Values estimated by a neural network for real and hypothetical materials (not simulated directly).

At the ML-r²SCAN level, YbPt2 (Fd-3m) shows a plasma frequency of 3.39 eV.

According to ML-r²SCAN, KMgSi$_2$Sn$_2$ (Imma) has a r2SCAN plasma frequency of 3.75 eV.

According to ML-r²SCAN, CdSn (P4/nmm) has a plasma frequency of 7.14 eV.

According to ML-r2SCAN+rVV10, AuIn$_2$PSe$_2$ (I-4m2) has a plasma frequency of 0.79 eV.